Estimated by a model fitted to DFT

Formula & Symmetry & Case & Functional & Remark & Result \\
\hline
zincblende indium phosphide & F-43m & Mg–Li defect pair (MgIn–LiIn) & surrogate HSE & shallow levels aren't counted & transition level above valence band (0/-1) 0.16 eV \\
monoclinic hafnium oxide & - & As–vacancy pair moving on the O sublattice, +1 charge state & ML-predicted HSE & - & migration barrier 2.86 eV \\
rhombohedral lanthanum aluminate & - & Br interstitial migration, -1 charge state & ML-estimated HSE & - & migration barrier 1.14 eV \\
rocksalt magnesium oxide & - & Fe–vacancy pair moving on the Mg sublattice, -1 charge state & surrogate r²SCAN & - & migration barrier 2.36 eV \\
2H-WSe2 & P63/mmc & F on Se's site next to Ge on W's site & ML-estimated HSE & shallow levels aren't counted & transition level above valence band (0/-1) 0.21 eV \\
α-quartz germanium dioxide & - & Te–vacancy pair moving on the O sublattice, neutral & estimated r²SCAN & - & migration barrier 3.53 eV \\
A-lanthanum oxide & - & H–Zn defect pair (H_i–Zn_La) & surrogate HSE & - & binding energy (positive if they attract) (Zn_La(+1) + H_i(+1) → Zn_La–H_i(+2)) 0.62 eV \\
monoclinic gallium oxide & - & Mo–Cl defect pair (MoGa–ClO) & estimated HSE & - & binding energy (positive if they attract) (between neutral defects) 0.02 eV \\
corundum (alumina) & - & Fe–Ga defect pair (Fe_i–Ga_Al) & ML-HSE & shallow levels aren't counted & transition level above valence band (+1/0) 4.88 eV \\
HZO & Pc & Si–P defect pair (SiHf–PO), an ordered alloy & ML-HSE & - & binding energy (positive if they attract) (P_O(+7) + Si_Hf(0) → P_O–Si_Hf(+7)) 2.99 eV \\
SrTiO3 & I4/mcm & N migration by the interstitial mechanism, tetragonal, charge +1 & ML-estimated r²SCAN & - & migration barrier 1.1 eV \\
fcc nickel & - & Li–vacancy pair moving on the Ni sublattice & ML-predicted r²SCAN & - & migration barrier 1.08 eV \\